# Learned estimates of DFT results for possibly hypothetical materials

ScTi3N2 (space group P63/mmc), (0001) surface; an ML model of the study of adsorption in HSE06 (starting from r2SCAN's structures); HSE06 ΔE_ads(H) -1.55 eV
tetragonal Ti3Ag2Al4 (space group I41md); ML-r2SCAN; estimated energy gap 0.00 eV
Rh (111)/B-terminated ZrB2 (0001); ML-r2SCAN+rVV10 (remark: this method failed a lab check); interfacial work of separation 5.37 J/m2
tetragonal Mo5ZnSe (space group P4/mmm), (Mo_Zn + Zn_Mo) defect complex, charge: 0; ML-r2SCAN; total energy change on exchanging the positions of two nearby atoms 1.30 eV
orthorhombic Rb2P3 (011) with an orthorhombic Fe3Al2Si4 (001) overlayer; ML-r2SCAN+rVV10 (remark: this method failed a lab check); interfacial work of separation 1.27 J/m2
AgNbO3–LaAlO3 heterointerface (substrate: SrTiO3(001)); an ML model of a dielectric-dependent hybrid + spin-orbit coupling (remark: this method failed a lab check); VBO (AgNbO3 relative to LaAlO3) 0.90 eV
rhombohedral ordered K0.5Li0.5PbCl3 (space group R3); ML-HSE06; estimated energy gap 4.58 eV
monoclinic CuB4N2H4Cl2(001) surface (space group C2/m), from the bulk band edges; ML-r2SCAN+rVV10; VBM depth below vacuum 5.60 eV
CaTiN2 (space group Pmmn), (010) surface, from the bulk band edges; ML-r2SCAN; VBM depth below vacuum 4.05 eV
triclinic C12H11FeNO5S(100) surface (space group P-1), from the bulk band edges; ML-HSE06; VBM depth below vacuum 5.60 eV
Cd(0001) on Pd2Si(11−21) (Fe2P structure); ML-r2SCAN+rVV10 (remark: this method failed a lab check); interfacial work of separation 1.76 J/m2
triclinic C2H7N3S (space group P1); ML-GW (G₀W₀@r2SCAN); estimated energy gap 6.33 eV
orthorhombic Li2PdS2 (space group Immm); ML-r2SCAN+rVV10; isotropic average of the lattice thermal conductivity tensor at 300 K without isotopic disorder (phonon Boltzmann equation, r2SCAN meta-GGA) 8.9 W m⁻¹ K⁻¹
amorphous Al23.9Zr9Hf4.5O62.7; ML-r2SCAN+rVV10 (remark: a learned potential made the glass); Young modulus 151 GPa
triclinic KSrCeBiO6(12-1) surface (space group P-1), from the bulk band edges; ML-HSE06; VBM depth below vacuum 7.04 eV
tetragonal LiAsTeO6 (space group P-421m); ML-r2SCAN; r2SCAN electronic dielectric constant 4.15
K on a 3C-SiC (110) substrate; ML-r2SCAN; interface energy 2.17 J/m2
Si0.4375Ge0.5Sn0.0625–Ge heterointerface (substrate: Si0.25Ge0.75(001)); ML-HSE06 + spin-orbit coupling (remark: this method failed a lab check); CBO (Ge relative to Si0.4375Ge0.5Sn0.0625) 0.14 eV
orthorhombic AcSc3O5(101) surface (space group Cmcm); ML-r2SCAN; surface energy γ 1.07 J/m2
monoclinic Al2O3 (100) with a cubic ThP (100) overlayer; ML-r2SCAN+rVV10 (remark: this method failed a lab check); interfacial work of separation 0.59 J/m2
crystalline Hf3TaN4 in contact with a-Al2O3; ML-r2SCAN (remark: a learned potential made the glass); unrelaxed W_sep 0.98 J/m2
La6Rh3P (space group P21/m); ML-r2SCAN; rigidity modulus 14.8 GPa
face-centered cubic gold, Mn in dilute solid solution; ML-r2SCAN; solution enthalpy referenced to the pure solute element -0.88 eV
BaZn2(TeO3)2Cl2 (space group P21); ML-r2SCAN+U; E_f -1.76 eV/atom
NiAs2 on β-Ga2O3(-201); ML-r2SCAN; interface energy 1.57 J/m2
tetragonal CdBeS2 (space group I-42d); ML-r2SCAN; static dielectric constant 8.8
ZnInAlTe3Se (space group P1); ML-r2SCAN and r2SCAN+rVV10; electronic part of the relative permittivity (ε_el) 7.69
trigonal Ho2O2Se (0001) covered by cubic Ac (100); ML-r2SCAN+rVV10 with HSE06 band edges (remark: this method failed a lab check; 4f levels left out); n-type SBH 0.48 eV
InAs0.1875P0.8125/In0.5Al0.5As on GaSb(001); ML-HSE06 + spin-orbit coupling (remark: this method failed a lab check); CBO (In0.5Al0.5As relative to InAs0.1875P0.8125) 0.25 eV
amorphous Al14.5Si12.4Ta7.6O65.5; an ML model of a learned potential; ρ 3.65 g/cm³
ML Bi2Te3/W (100); ML-r2SCAN+rVV10; unrelaxed work of adhesion 4.10 J/m2
MgEr on a Ge (111) substrate; ML-r2SCAN; interface energy -1.59 J/m2